Values estimated by a neural network (not calculations).

* cubic Mn2VGa (Fm-3m, No. 225), paired Mn-on-V and V-on-Mn antisites, charge: 0: ML-r²SCAN site-exchange energy for two neighboring atoms 0.22 eV
* orthorhombic CaAlPO (Pmc21, No. 26), paired Ca-on-P and P-on-Ca antisites, charge: 0: ML-r²SCAN site-exchange energy for two neighboring atoms 6.35 eV